Properties predicted by machine learning for materials that may not exist (not calculations)

With ML-r²SCAN, we obtain for Cu2PPd3Au2(010) surface in Immm a work function of 4.98 eV. With ML-r²SCAN, we obtain for Zr in Al at 700 K a free energy of segregation to grain boundaries of -0.43 eV. Calculations on amorphous Al48Si45La7 oxynitride with 12% N with ML-r²SCAN (remark: a learned potential made the glass) yield a formation energy of -2.82 eV/atom. Calculations on C12SeF10 in P2_1 with ML-r2SCAN+rVV10 yield a formation energy of -0.74 eV per atom. Calculations on KBi2SbTeO9 in P-1 with ML-r²SCAN yield a hole mass of 4.7 m_e. Calculations on amorphous Hf81Mg11La8 oxide with ML-r2SCAN with HSE06's shift (remark: a learned potential made the glass; this method failed a lab check) yield a predicted Tauc gap of 5.55 eV. With ML-r²SCAN, we obtain for Zr6MgSe2 in P-62m a shear modulus of 50 GPa. With ML-HSE06 with spin–orbit coupling, we obtain for the AlAs1−xSbx (x = 0.1875)/In0.5625Al0.1875Ga0.25As heterojunction, (110) orientation, at the in-plane lattice constant of Ge (remark: this method failed a lab check) an electron barrier from the first layer into the second of -0.18 eV. With ML-r²SCAN, we obtain for Sr3Pt8Li in R3m a predicted band gap of 0.00 eV. With ML-HSE, we obtain for CoGaCrO4 in P4_122 a predicted band gap of 3.98 eV. With ML-r2SCAN+rVV10 with HSE06 band edges, we obtain for P on As's site in SiAs in C2/m (in the growth that favours it most) (remark: further charges may be stable) a formation energy with Fermi level in mid gap of -0.01 eV. Calculations on Mg2MnTaO6(10-1) surface in P2_1/m (from the bulk band edges) with ML-r2SCAN+U yield an ionization energy of 5.40 eV. Calculations on the YZr/HfO2 interface, with 7 O/nm² at the interface with ML-r²SCAN (remark: a learned potential made the glass; this method failed a lab check) yield an effective work function of 3.30 eV. With ML-r²SCAN, we obtain for Ca2MgZn3 in P6_3/mmc a plasma frequency of 4.58 eV. Calculations on 72.6SiO2·20.4Al2O3·7Sc2O3 glass with ML-r²SCAN (remark: a learned potential made the glass) yield a formation energy of -3.04 eV/atom. Calculations on V3Cr2Ni in P4/mmm with ML-r²SCAN yield a plasma frequency of 3.74 eV.